Estimates, from a fitted model

compound | ML-estimated shear sound velocity [km/s]
GaGeTe3, 1.6